| Compound | Symmetry | System | Theory | Remark | Transition level below conduction band (0/-1) [eV] |
|---|---|---|---|---|---|
| monoclinic BeCa2S3 | #9 | beryllium-on-sulfur antisite defect (Be_S) | ML-r2SCAN+rVV10 with HSE06 band edges | further charges may be stable | 0.65 |